Neural-network predictions for materials that may not exist (not simulated directly).

When rhombohedral ZrAg<sub>2</sub>SeO<sub>6</sub> (space group R-3, #148) is calculated with ML-DFT (r2SCAN), the electron band mass is 0.45 m_e.
We ran ML-r2SCAN with HSE06's shift on amorphous barium-tellurium-selenium (25 at.% Ba, 16 at.% Te and 59 at.% Se) (remark: a learned potential made the glass; this method failed a lab check) and found that its estimated Tauc gap energy E<sub>T</sub> is 1.52 eV.
When amorphous Ta47Ga44Zn9 oxide is calculated with ML-r2SCAN+rVV10 (remark: a learned potential made the glass), the elastic modulus is 91 GPa.
We ran ML-DFT (r2SCAN) on Ti2As (space group Pnma) and found that its B<sub>0</sub> is 146 GPa.
We ran ML-r2SCAN with HSE06 band edges on CuAl on AlGaN2(10-10) (remark: this method failed a lab check) and found that its electron Schottky barrier is 1.77 eV.
When a Zn-on-As substitution (Zn<sub>As</sub>) in orthorhombic Sr<sub>3</sub>As<sub>4</sub> (space group Fdd2, #43) is calculated with ML-r2SCAN+rVV10 with HSE06 band edges (remark: further charges may be stable), the (0/-1) CTL above the VBM is 0.82 eV.
We ran ML-r2SCAN+rVV10 with HSE06 band edges on the Ta(110)/antifluorite-type Na<sub>2</sub>O(111) interface and found that its electron Schottky barrier is 2.33 eV.
When the RuAl(110)/zircon-type HfSiO<sub>4</sub>(101) interface is calculated with ML-r2SCAN+rVV10 with HSE06 band edges, the electron Schottky barrier is 3.52 eV.
When a dilute solid solution of copper in bcc Cr is calculated with ML-DFT (r2SCAN), the solution enthalpy referenced to the pure solute element is 0.90 eV.
We ran ML-r2SCAN+rVV10 with HSE06 band edges on cubic ErSb(100) on cubic AlSb(110) (remark: this method failed a lab check; 4f levels left out) and found that its electron Schottky barrier is 1.02 eV.
We ran ML-hybrid DFT (HSE06) on HfZr2Ni4P2Sb2 (space group P1) and found that its estimated band-gap energy is 0.16 eV.
When C8HCsN4O2 (space group P-1) is calculated with ML-DFT (r2SCAN), the estimated band-gap energy is 1.74 eV.